Estimates, from a fitted model

For each compound: ML-estimated thermal expansion coefficient [10⁻⁶/K]; ML-estimated Debye characteristic temperature [K]
Ba4CeFe3O12, 11 380
TaCu, 9 300
IrS, 6.1 280
Cd(CO)₂, 12 300
Li2SnSi3O9, 7.6 610
Ba₂CdSb₂, 15 180
Eu2SiW12N12, 6.2 390
Ge₃Au, 13 220
Hf₄TaB₀.₀₄C₄.₆₆, 7.4 540
P63/mmc Ta3GaC2, 7.4 440
Na2Ti3Nb4Si3O23, 5.7 530
Zr₃Ti₃CrIn₃B₅, 9 470
La₀.₄Y₀.₆VO₃, 11 500
Fe₁.₄Ru₀.₆, 10 470
KAlIn₄Si₃O₁₄, 7.1 490
C2/c Li6Tl5, 37 180
Cmcm EuIn10Fe2, 18 200
La₄Ni₂.₇Cu₀.₃O₉.₇₈, 13 400
BaTeS₃, 17 200
K24B136, 10 850
SrGa₂GeSe₆, 11 220
tetragonal Al₂WO₆ (P4₂/mnm, tetragonal), 6.1 740
TlCoTe2, 15 160
Hf₃SiO₈, 5.6 480
Pnma MgCoCO4, 13 590
Fe₂B₀.₂₁₆₂N₀.₄₁₉₈C₀.₂₀₄, 11 470
tetragonal DyNi₂Si₂Cu (I4/mmm, tetragonal), 12 410
RbSb(PO₄)₂, 16 350
SnGeO4, 4.7 610
Zn₁₃Mo, 21 310
Ba₂H₃KO₁₀Se₂, 24 280
Nd₀.₀₂Bi₀.₉₈PO₄, 11 330